| compound | symmetry | case | functional | directionally averaged tensile surface stress [N/m] |
|---|---|---|---|---|
| C5H4O2N2 | P21 | (101) surface | ML-DFT (r2SCAN) | 0.11 |
| YMgIn | P-62m | (11-20) surface | ML-DFT (r2SCAN) | 0.56 |
| V3Zn2 | P4/mbm | (100) surface | ML-DFT (r2SCAN) | 1.45 |
| (101) Hf$_4$S$_5$ surface | I4/mmm | - | ML-r2SCAN+rVV10 | 0.88 |
| Sn5CN4 | R-3m | (10-11) surface | ML-DFT (r2SCAN) | 0.45 |
| SrGa2C2 | P-3m1 | (10-10) surface | ML-DFT (r2SCAN) | 0.82 |
| (001) In$_3$Al surface | Pmmn | - | ML-DFT (r2SCAN) | 0.81 |
| B2S3 | Imm2 | (100) surface | ML-DFT (r2SCAN) | 0.46 |
| Zr$_2$O(PO$_4$)$_2$ (zirconium oxyphosphate) | C2/m | (10$\bar{1}$) slab | ML-DFT (r2SCAN) | 1.45 |
| (107) YbGa$_2$Al$_2$ surface | I4/mmm | - | ML-DFT (r2SCAN) | 1.62 |
| (01$\bar{1}$2) Ho$_2$CBr surface | R$\bar{3}$m | - | ML-DFT (r2SCAN) | 0.97 |
| (102) Ni$_2$IrSn surface | P4/mmm | - | ML-DFT (r2SCAN) | 2.66 |
| Rb2Pt3UTe6 | Fmmm | (011)-oriented surface | ML-DFT (r2SCAN) | 0.25 |
| (20$\bar{2}$1) TiAl$_2$Ge$_2$ surface | P$\bar{3}$m1 | - | ML-DFT (r2SCAN) | 1.81 |
| (001) BaRh$_2$Si$_2$ surface | I4/mmm | - | ML-DFT (r2SCAN) | 0.69 |
| (10$\bar{1}$6) Li$_3$Co$_8$Ir$_5$Rh$_6$ surface | P$\bar{3}$m1 | - | ML-DFT (r2SCAN) | 1.97 |